Task: estimate the ML-r2SCAN result for the (100) surface of CdAlSbSe (space group Pca21, no. 29).
Answer: ionization energy 5.43 eV

Q: What does ML-r²SCAN+rVV10 give for the (301) surface of Sr2Cd3Pd5O15 (space group I-4)?
A: The ionization energy is 5.24 eV.

Q: What does ML-r2SCAN give for the (11-1) surface of CaRuBO5 (space group C2/c)?
A: The ionization energy is 5.80 eV.

Q: What does ML-r2SCAN give for the (0001) surface of HfSn2N4 (space group P-3m1, no. 164)?
A: The ionization energy is 6.55 eV.

Q: What does ML-r2SCAN give for the (11-20) surface of Sr3SeO6 (space group R-3, no. 148)?
A: The ionization energy is 4.22 eV.

Task: estimate the ML-r²SCAN+rVV10 result for the (20-1) surface of Sr2GeTe4 (space group C2/m, no. 12).
Answer: ionization energy 5.02 eV

Task: estimate the ML-r2SCAN result for the (100) surface of Ba2NdTaO6 (space group Fm-3m, no. 225) (remark: 4f levels left out).
Answer: ionization energy 4.32 eV

Q: What does ML-r²SCAN+rVV10 give for the (010) surface of C6H10INO2 (space group P-1, no. 2)?
A: The ionization energy is 5.48 eV.

Task: estimate the ML-r²SCAN+U+rVV10 result for the (110) surface of CrTiTaO6 (space group Pc, no. 7).
Answer: ionization energy 6.87 eV

Q: What does ML-r²SCAN+rVV10 give for the (001) surface of CuIn2TaTe4 (space group P-42m, no. 111)?
A: The ionization energy is 4.58 eV.

Q: What does ML-r²SCAN+rVV10 give for the (201) surface of SrSnS3 (space group Cmcm)?
A: The ionization energy is 5.43 eV.

Q: What does ML-r2SCAN give for the (001) surface of Na3AgNb6Se8 (space group P-1)?
A: The ionization energy is 2.87 eV.